Estimates from a network trained on simulations (not first-principles results).

When monolayer WSi2N4 on IrO2(110) is calculated with ML-r2SCAN+rVV10 with HSE06 band edges (remark: this method failed a lab check), the barrier height ΦBn is 2.16 eV. We ran ML-r2SCAN+rVV10 with HSE06 band edges on the tantalum nitride (110)–1L tungsten diselenide interface (remark: this method failed a lab check) and found that its barrier height ΦBn is 0.54 eV. When the tantalum nitride (100)–1L tin disulfide interface is calculated with ML-r2SCAN+rVV10 with HSE06 band edges (remark: this method failed a lab check), the barrier height ΦBn is 0.34 eV. When the ruthenium(11-20)–1L tin disulfide interface is calculated with ML-r2SCAN+rVV10 with HSE06 band edges (remark: this method failed a lab check), the barrier height ΦBn is 0.73 eV.